Learned estimates of DFT results for possibly hypothetical materials

| Formula | Symmetry | Theory | Result |
|---|---|---|---|
| TiCl2·H2O | #62 | ML-DFT (r2SCAN) | hole mass 9 mₑ |
| Li4Be3(PO4)3H | #1 | ML-DFT (r2SCAN) | hole mass 10 mₑ |
| Tl2CoZnI6 | R3 | ML-r2SCAN+U, averaged at 300 K | direction-averaged hole mass 1.2 mₑ |
| RbTlTeO4 | #107 | ML-DFT (r2SCAN) | hole mass 2.4 mₑ |
| Al3VO6 | #13 | ML-DFT (r2SCAN) | hole mass 14 mₑ |
| Cr5Ni10W3Se2O40 | #38 | ML-r2SCAN+U | hole mass 8 mₑ |
| ZnIn4Mo3F15 | #25 | ML-r2SCAN+U | hole mass 2.7 mₑ |
| K2AcSnBi3Te8 | #119 | ML-r2SCAN+rVV10 | hole mass 0.5 mₑ |
| H16C26I3ClO4 | #9 | ML-r2SCAN+rVV10 | hole mass 7 mₑ |
| Te2H24SN6Cl18 | #2 | ML-r2SCAN+rVV10 | hole mass 8 mₑ |
| Li5Pr4Ge4O16F | I-4 | ML-DFT (r2SCAN) | hole mass 11 mₑ |
| BaBi2F12 | P1 | ML-r2SCAN+rVV10, averaged at 300 K | direction-averaged hole mass 24 mₑ |